Machine-learning estimates (not first-principles results):

Task: estimate the ML-r2SCAN+rVV10 result for a PdSe₂ (001) [Pbca]/GaN (112̄0) [P6₃mc] stack (remark: this method failed a lab check).
Answer: separation work 0.62 J/m2